Surrogate-model predictions

Within surrogate r2SCAN+rVV10, a film of cubic ScB₁₂ (110) on cubic YB₁₂ (110) is found to have a work of separation per unit area of 6.25 J/m².
P6/mmm TaB2(10-11) on Imma Zn2SnO4(100) [spinel (110)] was studied in surrogate r2SCAN+rVV10 (remark: this method failed a lab check: work of separation), where its work of separation per unit area equals 1.91 J/m².
Pnma FeB(110) on Fm-3m Cs2SnCl6(110) was studied in surrogate r2SCAN+rVV10 (remark: this method failed a lab check: work of separation), where its work of separation per unit area equals 0.41 J/m².
Within surrogate r2SCAN+rVV10, a film of tetragonal Mo₂N (100) on CrSi2-type NbGe₂ (101̄0) is found to have a work of separation per unit area of 2.9 J/m².
Within surrogate r2SCAN+rVV10, a film of spinel Ag₂MoO₄ (110) on hexagonal BN (0001) is found to have a work of separation per unit area of 0.41 J/m².
a film of tetragonal Zr₂Ni (101) on CaF2-type NiSi₂ (111) was studied in surrogate r2SCAN+rVV10, where its work of separation per unit area equals 4.11 J/m².
a film of cubic RbBr (100) on tetragonal AgYTe₂ (001) was studied in surrogate r2SCAN+rVV10, where its work of separation per unit area equals 0.37 J/m².
a film of 4H SiC (112̄0) on orthorhombic CdP₂ (100) was studied in surrogate r2SCAN+rVV10, where its work of separation per unit area equals 1.13 J/m².
Within surrogate r2SCAN+rVV10, a film of orthorhombic SiSe₂ (100) on tetragonal LuPO₄ (110) is found to have a work of separation per unit area of 0.21 J/m².
a film of CsCl-type VTc (111) on tetragonal Ta₂Ni (110) was studied in surrogate r2SCAN+rVV10, where its work of separation per unit area equals 5.26 J/m².
Within surrogate r2SCAN+rVV10, a film of CsCl-type VTc (111) on orthorhombic Cu₃Sn (021) is found to have a work of separation per unit area of 3.74 J/m².
Within surrogate r2SCAN+rVV10, a film of TiO₂ (112) [I4₁/amd] on orthorhombic HfGeTe₄ (010) is found to have a work of separation per unit area of 0.22 J/m².
Pm-3m HoHg(111) on P-3c1 Mg4Nb2O9(0001) was studied in surrogate r2SCAN+rVV10 (remark: this method failed a lab check: work of separation), where its work of separation per unit area equals 2.21 J/m².
a film of cubic PbS (110) on trigonal SrMg₂As₂ (0001) was studied in surrogate r2SCAN+rVV10, where its work of separation per unit area equals 0.79 J/m².
Within surrogate r2SCAN+rVV10, a film of orthorhombic VB (010) on chalcopyrite AgAlTe₂ (103) (remark: this method failed a lab check: work of separation) is found to have a work of separation per unit area of 2.23 J/m².
Within surrogate r2SCAN+rVV10, a film of tetragonal ZnGa₂Te₄ (100) on cubic BN (100) is found to have a work of separation per unit area of 0.67 J/m².